# Learned estimates of DFT results (not simulated directly)

[ML-GGA-PBEsol] Rh3Hf2Zr7Sr2C3Se2 (P4mm, no. 99): E_f = -0.88 eV atom⁻¹
[ML-r2SCAN with hybrid band edges] amorphous Zr0.9Si0.1O2 on InP (remark: a learned potential made the glass; this method failed a lab check): conduction band discontinuity ΔE_c (positive if higher in the insulator) = 2.24 eV
[ML-HSE06 on a learned potential's paths] ordered Ti0.25Hf0.75O2 (Immm, no. 71), oxygen vacancy hopping, ion charge: -2, path: the easiest: barrier height for migration = 0.88 eV
[ML-r²SCAN] Y2SnZn3 (R-3m): modulus of elasticity in shear = 46.1 GPa
[ML-r2SCAN+rVV10 with HSE06 band edges] Fm-3m NiSi2(111) on P3121 GaPO4(10-12), fit 2 (remark: this method failed a lab check): electron injection barrier = 2.39 eV
[ML-r²SCAN] amorphous Fe62Co32B6 (remark: a learned potential made the glass; the modulus is about 15% above a fully relaxed glass's): Young's modulus E = 157 GPa
[ML-r2SCAN+rVV10 with HSE06 band edges] tetragonal MgF2(101) on orthorhombic SiS2(010): valence band discontinuity ΔE_v (positive if higher in the film) = -3.56 eV
[ML-r²SCAN] Hf0.36W0.34Pt0.27Nb0.03 metallic glass (remark: a learned potential made the glass; the modulus is about 15% above a fully relaxed glass's): Young's modulus E = 142 GPa
[ML-r2SCAN+rVV10] In13GdSe21 (P1, no. 1): hole effective mass = 1.85 m₀
[an ML model of the study of adsorption in HSE06+D4 (starting from r2SCAN's structures)] SnRuZr (Pnma, no. 62), (210)-oriented surface: hydrogen adsorption energy E_ads at the HSE06-D4 level = -1.04 eV
[ML-r2SCAN+rVV10] Gd4Si3S12 (Pmc2_1, no. 26): average lattice thermal conductivity κ_L at 300 K without isotope scattering (Boltzmann transport equation, r2SCAN) = 0.95 W m-1 K-1
[ML-r²SCAN] FeCr3P6O24 (P1, no. 1), (110)-oriented surface, from the bulk band edges: E_vac − E_VBM = 8.24 eV
[ML-HSE] RbFe4P3O12 (P2_1/c, no. 14): predicted energy gap = 3.64 eV
[ML-HSE06 + SOC] junction between Al0.625In0.375Sb and Ga0.375In0.625As, pseudomorphic on InP(001) (remark: this method failed a lab check): valence band discontinuity ΔE_v (positive if higher in the first layer) = 0.72 eV
[ML-r2SCAN+rVV10 with HSE06 band edges] Al(001) on X1 oxyorthosilicate-structured La2SiO5(−101): electron injection barrier = 2.15 eV
[ML-r²SCAN] Sn5GaIn (P4/mmm, no. 123): bulk modulus K = 46.3 GPa
[ML-r²SCAN] a-ZrO2 with a Lu3Rh overlayer (remark: a learned potential made the glass; this method failed a lab check): WF_eff = 3.56 eV
[ML-r2SCAN+rVV10] ordered Ba0.5Sr0.5S (P2_1/m, no. 11), temperature: 300: average lattice thermal conductivity κ_L at 300 K without isotope scattering (Boltzmann transport equation, r2SCAN) = 5.1 W m-1 K-1
[ML-r2SCAN+rVV10 with HSE06 band edges] tetragonal MgF2(110) on tetragonal MgF2(101): valence band discontinuity ΔE_v (positive if higher in the film) = -0.03 eV
[ML-r²SCAN] FeSi3 (Pm-3m, no. 221): intrinsic resistivity at 300 K = 19.5 μΩ cm
[an ML model of the study of a defect (r2SCAN, against HSE06's band edges)] NiSi64 (R-3m, no. 166), gallium on the silicon site (Ga_Si) (remark: further charges may be stable): ΔE_f of the defect at midgap under optimal growth conditions for its formation = 0.35 eV
[ML-r²SCAN] Pt4Fe3 (Immm, no. 71): average linear thermal expansivity at T = 300 K = 10.8 ppm/K
[ML-r²SCAN] antimony(III) oxide (P2_12_12_1, no. 19), (120)-oriented surface, from the bulk band edges: E_vac − E_VBM = 5.60 eV
[ML-r²SCAN] AgLu2PO2 (C2/m, no. 12): modulus of elasticity in shear = 41.6 GPa